Estimated by a model fitted to DFT

TaNi2(001) (I4/mmm)/InTe(111) (Fm-3m) interface by ML-r2SCAN+rVV10 => work of separation 2.24 J/m²
Ti3AlC2(0001) (P63/mmc)/HfB2(0001) (P6/mmm) interface by ML-r2SCAN+rVV10 => work of separation 7.8 J/m²